Estimates, from a fitted model

For each compound: ML-estimated transverse sound velocity [km·s⁻¹]; ML-estimated thermal conductivity k [W/(cm K)]; ML-estimated volume per atom [Å³]
Pt0.9Sc0.1: 2.08 0.455 15.29
MnCr<sub>3</sub>Ag<sub>3</sub>S<sub>8</sub>: 2.31 0.0080 18.30
Sr<sub>3</sub>Te<sub>2</sub>S [P-3m1]: 2.36 0.0344 33.5
Zr<sub>3</sub>Ge<sub>2</sub>: 3.35 0.146 19.36
Yb<sub>2</sub>DyCd<sub>3</sub>: 1.68 0.245 26.8
Tb<sub>3</sub>CoS<sub>7</sub>: 2.67 0.0161 20.4
ScNi<sub>0.9</sub>Co<sub>0.1</sub>Sb: 3.10 0.054 18.63
Pd<sub>3</sub>Ba<sub>2</sub>Se<sub>2</sub>: 1.83 0.0339 24.6
Zn0.74Fe0.18Mg0.0736Ba0.0064Al1.99O4: 4.78 0.071 9.60
Ca<sub>13</sub>Zr<sub>2</sub>Si<sub>2</sub>N<sub>14</sub>: 4.06 0.0254 15.36
Zr1.12Ir0.245Rh0.735Sb0.9 [F-43m]: 2.67 0.065 20.2
Fe<sub>2.682</sub>Bi<sub>0.298</sub>O<sub>4</sub>: 3.36 0.051 10.76
Li<sub>2</sub>S<sub>0.95</sub>Se<sub>0.05</sub>: 4.12 0.080 15.73
BaHgSnSe4: 1.57 0.0052 31.1
LiBr<sub>0.8</sub>Cl<sub>0.2</sub>: 2.19 0.0134 20.3
NbSb<sub>3</sub>O<sub>7</sub>: 2.59 0.0134 14.79
Na<sub>0.96</sub>Li<sub>0.04</sub>F: 3.31 0.104 12.30
CrTi: 2.86 0.332 14.38
Ca<sub>2</sub>InRu [P4/mmm]: 2.27 0.311 24.7
ordered Mg<sub>0.5</sub>Zn<sub>0.5</sub>SiAs<sub>2</sub>: 2.93 0.079 22.3
TeH<sub>6</sub>: 1.36 0.0245 14.39
Hg<sub>3</sub>Cr<sub>2</sub>(SiO<sub>4</sub>)<sub>3</sub>: 2.80 0.0226 11.44
TiO<sub>1.9</sub>N<sub>0.1</sub>: 4.45 0.0408 10.97
Si3SnTe4: 1.75 0.0134 28.5